## triclinic KAsBrF3 (P-1, #2)
ML-r2SCAN, quasi-harmonic to first order results
mean linear thermal expansion at 300 K by r2SCAN: 33.9 10⁻⁶/K

## PdGa (Pm-3m)
ML-DFT-r2SCAN results
mean linear thermal expansion at 300 K: 17.9 ppm/K